Properties predicted by machine learning for known or invented materials

1. Al3TiCN3 (space group Cmc21), interstitial H: an ML model of the study of a defect (r²SCAN, against HSE06's band edges) (remark: further charges may be stable) energy of formation of the defect with the Fermi energy at the gap centre, in the growth limit that favours it 0.97 eV
2. In4C3 (space group R-3m), interstitial H, in the growth that favours it most: ML-r²SCAN with HSE06 band edges (remark: further charges may be stable) ΔH<sub>f</sub> (E<sub>F</sub> = E<sub>VBM</sub> + E<sub>g</sub>/2) 0.52 eV